The numbers that follow are not calculations or measurements: all are machine-learned estimates of what the specified method would give. Some random noise has been added.

The short answer is that the surrogate r²SCAN+rVV10 relaxed interfacial work of separation for a layer of Cu3Au(111) on a substrate of CaF2(111) with B at 11.2 atoms per nm² sandwiched between them (remark: this method failed a lab check: a work of adhesion's change between two substrates) is about 0.50 J m⁻².
Property: defect-defect binding energy; system: the first-neighbour pair formed by substitutional As on the S site and a single Co adatom in 1L-MoS2 (remark: all defects neutral); surrogate hybrid DFT (HSE06) value: 1.98 eV.
Applied to interstitial Zn next to interstitial Zr in diamond-cubic Ge (Fd-3m), surrogate hybrid DFT (HSE06) gives the pair binding energy for neutral pair from neutral constituents (energy cost of separating the pair) as 1.3 eV.
With exchange and correlation described by surrogate hybrid DFT (HSE06), the interstitial-to-cluster binding energy for interstitial Cl held at a monovacancy with three Te substituted in its first shell in silicon (Si) (remark: all defects neutral) is 2.7 eV.
Question: For the Nb_i defect at the TaSi2/Ge(111) interface (remark: an idealized interface), what is the bulk-to-interface transfer energy (dopant energy at the best interface site minus that in the semiconductor) in surrogate DFT (r2SCAN)? Answer: about -3.3 eV.
For an interstitial Na atom at an interface site in the Zn/SiGe(001) stack (remark: an idealized interface), the surrogate DFT (r2SCAN) solute segregation energy (energy with the dopant at its preferred interface site less that with it in the semiconductor) is -2.0 eV.
The surrogate hybrid DFT (HSE06) value of the pair binding energy (positive if bound) for neutral pair from neutral constituents for C at an interstitial site next to a Te atom occupying an O lattice site (Cᵢ–Te_O) in B4 zinc(II) oxide is 0.1 eV.
The predicted binding energy (positive if they attract) (between neutral defects) for interstitial Au next to interstitial Nb in ZrSiO4 (I41/amd), using surrogate hybrid DFT (HSE06), is 2.8 eV.
The surrogate hybrid DFT (HSE06) functional places the binding energy (positive if they attract) (between neutral defects) for a chlorine dopant on an arsenic site paired with a fluorine dopant on an arsenic site in CuAu-type GaInAs₂ (alloy with ordered site occupancy) at 0.61 eV.
Density functional theory with surrogate DFT (r2SCAN) puts the best-site segregation energy (interface minus semiconductor interior) for one Co atom in an interstitial position at the interface that Si(001) forms with NiGa (remark: an idealized interface) at -1.55 eV.
If surrogate hybrid DFT (HSE06) is used for Co on Si's site next to Ta on Ge's site in zinc-blende SiGe (F-43m, an ordered alloy), the resulting binding energy (positive if they attract) (between neutral defects) is 2.28 eV.
The surrogate hybrid DFT (HSE06) functional places the binding energy Eb (neutral defects, > 0 is attractive) for the Zr_Ge-S_i associate in zincblende Si0.5Ge0.5 (modeled as an ordered alloy) at about 2.73 eV.
At the surrogate DFT (r2SCAN) level, the segregation energy (dopant energy at the best interface site minus that inside the semiconductor) for substitutional Be on the Si site at the interface between Ni2In3 and Si(001) (remark: an idealized interface) is -1.6 eV.
The energy of segregation (dopant at the optimal interface site minus dopant in the semiconductor) that surrogate DFT (r2SCAN) assigns to substitutional Be on the Si site at the boundary between SiGe(001) and a film of a-Y2O3 (remark: an idealized interface; a learned potential made the glass) is -1.1 eV.
We report the surrogate DFT (r2SCAN) energy of segregation (dopant at the optimal interface site minus dopant in the semiconductor) for Al on a host lattice site in the interfacial region of VN/Si(110) (remark: an idealized interface) as -2.23 eV.
Method: surrogate hybrid DFT (HSE06); property: binding energy of the complex for neutral pair from neutral constituents (energy released on pairing); structure: interstitial Mn adjacent to a Ta-on-Ge substitution in zinc blende SiGe (atomically ordered alloy); value: 1.18 eV.
